Surrogate-model predictions

With estimated HSE06, we obtain for a complex of manganese at an aluminum site and nitrogen in place of one oxygen atom in theta-Al2O3 (remark: shallow levels aren't counted) a +2/+1 level, VBM-referenced of 0.42 eV.
Calculations on platinum at a silicon site beside a boron atom occupying a carbon site in 4H-SiC with surrogate HSE06 (remark: shallow levels aren't counted) yield a depth of the +1/0 level below the CBM of 2.45 eV.
Calculations on O on Ge's site next to Sn on Ge's site in diamond-cubic Ge in Fd-3m with surrogate HSE06 yield a binding energy for O_Ge(0) + Sn_Ge(0) → O_Ge–Sn_Ge(0) of 0.65 eV.
Calculations on the Li_Al substitutional defect as a nearest neighbour of the Co interstitial in 2H-AlN with surrogate HSE06 (remark: shallow levels aren't counted) yield a ε(0/-1) referenced to the valence band edge of 2.73 eV.
Calculations on a complex of silver replacing a silicon atom and silver replacing a silicon atom in silicon with ML-HSE06 yield a binding energy for E_F pinned at mid-gap of 1.71 eV.
Calculations on Sn on Si's site next to Y on Hf's site in HfSiO4 in I41/amd with ML-estimated HSE06 yield a binding energy (attraction positive) for Sn_Si(-2) + Y_Hf(-1) → Sn_Si–Y_Hf(-3) of -0.48 eV.
Calculations on a single C atom replacing O with F substituting for O as its nearest neighbour in bixbyite Y2O3 with estimated HSE06 yield a neutral complex dissociation energy of 2.33 eV.
With estimated r2SCAN, we obtain for C-site Pd with an adjacent C vacancy in TiC in Fm-3m (rock-salt) a migration energy of 4.27 eV.
With estimated HSE06, we obtain for the nearest-neighbour pair of the Re-on-Sr substitution and Y at a site normally held by Ti in tetragonal SrTiO3 a binding energy of the +3 complex of 0.32 eV.
With surrogate HSE06, we obtain for Ni at an interstitial site paired with substitutional Sr on the Hf site at nearest-neighbour distance in polar orthorhombic HfO2 in Pca21 (remark: shallow levels aren't counted) a ε(+2/+1) − E_V of 1.19 eV.
With ML-estimated HSE06, we obtain for a complex of the Sc-on-Si substitution and the Li_i defect at nearest-neighbour separation in β-Si3N4 a complex binding energy with E_F at the valence band's top of 0.45 eV.
With ML-predicted HSE06, we obtain for an extra, interstitial nitrogen atom beside chlorine in place of one oxygen atom in cubic CeO2 (remark: shallow levels aren't counted) a transition level above valence band (+4/+3) of 1.21 eV.
With estimated HSE06, we obtain for Co migration by the interstitial mechanism in Sc2O3 in Ia-3 (bixbyite, charge +3) a migration barrier of 2.2 eV.
Calculations on the nearest-neighbour pair of Ba at a site normally held by La and the Be_i defect in rhombohedral LaAlO3 with surrogate HSE06 (remark: shallow levels aren't counted) yield a E(+2/+1) − E_VBM of 0.07 eV.
With ML-estimated r2SCAN, we obtain for the interstitial P atom with charge +1 in InGaZnO4 (ordered crystalline) a kinetic barrier to long-range diffusion of 1.15 eV.
With ML-predicted HSE06, we obtain for Sn on Zn's site next to interstitial Zn in wurtzite ZnO a Fermi-level-dependent binding energy at the valence band's top of -1.9 eV.